Note: every value here is a machine-learned estimate of the named method's result; none was calculated or measured. Some random noise has been added.

Estimated r2SCAN puts the work of separation (relaxed separated slabs minus the joined interface, per unit area, with the impurity on its preferred side) for the Ag(111)/SiO2(111) (α-cristobalite structure) interface after the addition of F at a coverage of 0.87 ML (remark: not checked against measurements) at 0.54 J/m2.
Our estimated HSE06 estimate of the trapping energy (energy released when the neutral cluster binds one more neutral interstitial) for one Ta atom in an interstitial position added to a vacancy whose nearest neighbours include one S in germanium is 2.90 eV.
The estimated HSE06 neutral-state binding energy for one Be atom in place of a host Ti atom with an extra Ti atom between lattice sites as its nearest neighbour in rutile TiO2 is 5.5 eV.
The short answer is that the estimated HSE06 defect binding energy (pair and separate parts all uncharged, positive means bound) for the Se_P substitutional defect and an interstitial Cu atom side by side in GaP is 0.04 eV.
The estimated r2SCAN value of the segregation energy (negative when the best interface site is more stable than a site inside the semiconductor) for a substitutional Sb atom at the plane of contact between Zr2Si and Ge(001) (remark: an idealized interface) is about -1.1 eV.
The estimated HSE06 value of the binding energy (drop in energy from two distant neutral defects to one neutral pair) for Si at a site normally held by N with an extra Cu atom between lattice sites as its nearest neighbour in GaN is 3.1 eV.
With the estimated r2SCAN functional, the interface segregation energy (lowest-energy interface site minus semiconductor bulk site) for the Pb/SiGe(110) interface with In on the Si sublattice (remark: an idealized interface) works out to about -0.7 eV.
Note on Zr at an interstitial site at the interface of SiGe(001) with an overlayer of ScGe (remark: an idealized interface): interfacial segregation energy (energy at the preferred interface site, taking the semiconductor interior as zero) with estimated r2SCAN is -1.26 eV.
